# Predictions of a model fitted to DFT for real and hypothetical materials

formula  functional  remark  result
interface of CdS₀.₈₇₅Se₀.₁₂₅ with GaAs₀.₈₁₂₅Sb₀.₁₈₇₅ on a (001) In₀.₃₆Ga₀.₆₄As substrate  ML-HSE06 with spin–orbit coupling  this method failed a lab check  valence band discontinuity ΔE_v (positive if higher in CdS₀.₈₇₅Se₀.₁₂₅) -1.5 eV
Si0.96875Sn0.03125/Si0.3125Ge0.6875 on AlAs(110)  ML-HSE06 with spin–orbit coupling  this method failed a lab check  valence band discontinuity ΔE_v (positive if higher in Si₀.₉₆₈₇₅Sn₀.₀₃₁₂₅) -0.3 eV
MgS0.4375Se0.375Te0.1875/In0.75Ga0.25As on GaAs0.375Sb0.625(001)  ML-HSE06 with spin–orbit coupling  this method failed a lab check  valence band discontinuity ΔE_v (positive if higher in MgS₀.₄₃₇₅Se₀.₃₇₅Te₀.₁₈₇₅) -1.3 eV
interface of In₀.₇₅Ga₀.₂₅As₀.₃₇₅P₀.₆₂₅ with In₀.₈₁₂₅Al₀.₁₈₇₅As on a (001) InP substrate  ML-HSE06 with spin–orbit coupling  this method failed a lab check  valence band discontinuity ΔE_v (positive if higher in In₀.₇₅Ga₀.₂₅As₀.₃₇₅P₀.₆₂₅) -0.2 eV
interface of In₀.₁₂₅Ga₀.₈₇₅Sb with GaAs₀.₈₇₅Sb₀.₁₂₅ on a (001) InP substrate  ML-HSE06 with spin–orbit coupling  this method failed a lab check  valence band discontinuity ΔE_v (positive if higher in In₀.₁₂₅Ga₀.₈₇₅Sb) 0.6 eV
interface of Si₀.₇₅Ge₀.₂₅ with Si₀.₅Ge₀.₃₇₅Sn₀.₁₂₅ on a (001) Si₀.₇₈₁₂₅Ge₀.₂₁₈₇₅ substrate  ML-HSE06 with spin–orbit coupling  this method failed a lab check  valence band discontinuity ΔE_v (positive if higher in Si₀.₇₅Ge₀.₂₅) -0.6 eV
In0.5Ga0.5As/In0.1875Ga0.8125As0.625P0.375 on InP(001)  ML-HSE06 with spin–orbit coupling  this method failed a lab check  valence band discontinuity ΔE_v (positive if higher in In₀.₅Ga₀.₅As) 0.0 eV
interface of In₀.₁₂₅Ga₀.₈₇₅As with In₀.₃₁₂₅Al₀.₆₈₇₅As₀.₆₈₇₅P₀.₃₁₂₅ on a (001) GaAs substrate  ML-HSE06 with spin–orbit coupling  this method failed a lab check  valence band discontinuity ΔE_v (positive if higher in In₀.₁₂₅Ga₀.₈₇₅As) 0.5 eV
Zn0.1875Cd0.4375Mg0.375S/Si0.15625Ge0.84375 on Si(001)  ML-HSE06 with spin–orbit coupling  this method failed a lab check  valence band discontinuity ΔE_v (positive if higher in Zn₀.₁₈₇₅Cd₀.₄₃₇₅Mg₀.₃₇₅S) -2.2 eV
interface of Al₀.₀₆₂₅Ga₀.₉₃₇₅P₀.₆₈₇₅Sb₀.₃₁₂₅ with AlAs on a (001) InP substrate  ML-HSE06 with spin–orbit coupling  this method failed a lab check  valence band discontinuity ΔE_v (positive if higher in Al₀.₀₆₂₅Ga₀.₉₃₇₅P₀.₆₈₇₅Sb₀.₃₁₂₅) 0.7 eV
In0.1875Al0.1875Ga0.625Sb/In0.4375Ga0.5625As0.5625Sb0.4375 on InP(001)  ML-HSE06 with spin–orbit coupling  this method failed a lab check  valence band discontinuity ΔE_v (positive if higher in In₀.₁₈₇₅Al₀.₁₈₇₅Ga₀.₆₂₅Sb) 0.4 eV
ZnS0.375Se0.625/MgS on Ge(001)  ML-HSE06 with spin–orbit coupling  this method failed a lab check  valence band discontinuity ΔE_v (positive if higher in ZnS₀.₃₇₅Se₀.₆₂₅) 1.5 eV
interface of In₀.₈₁₂₅Ga₀.₁₈₇₅As₀.₁₈₇₅P₀.₆₈₇₅Sb₀.₁₂₅ with In₀.₅₆₂₅Ga₀.₄₃₇₅As₀.₈₁₂₅Sb₀.₁₈₇₅ on a (001) Zn₀.₅₇₅Cd₀.₄₂₅Se substrate  ML-HSE06 with spin–orbit coupling  this method failed a lab check  valence band discontinuity ΔE_v (positive if higher in In₀.₈₁₂₅Ga₀.₁₈₇₅As₀.₁₈₇₅P₀.₆₈₇₅Sb₀.₁₂₅) -0.3 eV
interface of In₀.₅Al₀.₁₂₅Ga₀.₃₇₅As₀.₆₈₇₅P₀.₃₁₂₅ with Al₀.₈₁₂₅Ga₀.₁₈₇₅As₀.₇₅Sb₀.₂₅ on a (001) In₀.₃₁₂₅Ga₀.₆₈₇₅As substrate  ML-HSE06 with spin–orbit coupling  this method failed a lab check  valence band discontinuity ΔE_v (positive if higher in In₀.₅Al₀.₁₂₅Ga₀.₃₇₅As₀.₆₈₇₅P₀.₃₁₂₅) -0.1 eV
In0.9375Ga0.0625P/Hg0.125Mg0.875S on InP(001)  ML-HSE06 with spin–orbit coupling  this method failed a lab check  valence band discontinuity ΔE_v (positive if higher in In₀.₉₃₇₅Ga₀.₀₆₂₅P) 1.3 eV
interface of In₀.₁₈₇₅Ga₀.₈₁₂₅As₀.₄₃₇₅Sb₀.₅₆₂₅ with Al₀.₃₇₅Ga₀.₆₂₅Sb on a (001) In₀.₂₅Ga₀.₇₅As substrate  ML-HSE06 with spin–orbit coupling  this method failed a lab check  valence band discontinuity ΔE_v (positive if higher in In₀.₁₈₇₅Ga₀.₈₁₂₅As₀.₄₃₇₅Sb₀.₅₆₂₅) -0.2 eV
interface of Si₀.₄₃₇₅Ge₀.₅₆₂₅ with AlAs₀.₇₅P₀.₂₅ on a (001) GaAs₀.₅P₀.₅ substrate  ML-HSE06 with spin–orbit coupling  this method failed a lab check  valence band discontinuity ΔE_v (positive if higher in Si₀.₄₃₇₅Ge₀.₅₆₂₅) 0.9 eV
In0.0625Al0.9375As/GaAs0.8125P0.1875 on AlAs0.875P0.125(001)  ML-HSE06 with spin–orbit coupling  this method failed a lab check  valence band discontinuity ΔE_v (positive if higher in In₀.₀₆₂₅Al₀.₉₃₇₅As) -0.4 eV
interface of Al₀.₅₆₂₅Ga₀.₄₃₇₅As with AlAs on a (001) InP substrate  ML-HSE06 with spin–orbit coupling  this method failed a lab check  valence band discontinuity ΔE_v (positive if higher in Al₀.₅₆₂₅Ga₀.₄₃₇₅As) 0.3 eV
interface of In₀.₃₇₅Ga₀.₆₂₅As₀.₁₂₅Sb₀.₈₇₅ with GaAs₀.₃₁₂₅Sb₀.₆₈₇₅ on a (110) GaP₀.₁₂₅Sb₀.₈₇₅ substrate  ML-HSE06 with spin–orbit coupling  this method failed a lab check  valence band discontinuity ΔE_v (positive if higher in In₀.₃₇₅Ga₀.₆₂₅As₀.₁₂₅Sb₀.₈₇₅) 0.3 eV
CdSe/In0.6875Al0.3125P on InP(001)  ML-HSE06 with spin–orbit coupling  this method failed a lab check  valence band discontinuity ΔE_v (positive if higher in CdSe) -0.2 eV
interface of InAs₀.₁₈₇₅P₀.₈₁₂₅ with In₀.₃₁₂₅Ga₀.₆₈₇₅As₀.₂₅Sb₀.₇₅ on a (001) InAs substrate  ML-HSE06 with spin–orbit coupling  this method failed a lab check  valence band discontinuity ΔE_v (positive if higher in InAs₀.₁₈₇₅P₀.₈₁₂₅) -0.7 eV
interface of Al₀.₈₇₅Ga₀.₁₂₅P with In₀.₁₂₅Al₀.₆₂₅Ga₀.₂₅As₀.₅Sb₀.₅ on a (110) Si₀.₀₆₂₅Ge₀.₉₃₇₅ substrate  ML-HSE06 with spin–orbit coupling  this method failed a lab check  valence band discontinuity ΔE_v (positive if higher in Al₀.₈₇₅Ga₀.₁₂₅P) -1.3 eV
Hg0.5Zn0.375Mg0.125S/Al0.75Ga0.25As on InP(001)  ML-HSE06 with spin–orbit coupling  this method failed a lab check  valence band discontinuity ΔE_v (positive if higher in Hg₀.₅Zn₀.₃₇₅Mg₀.₁₂₅S) -0.7 eV